Surrogate-model predictions

Al2O3 (space group C2/m), Ru migration by the interstitial mechanism, θ-phase, charge +2; ML-predicted DFT-r2SCAN; migration barrier 1.25 eV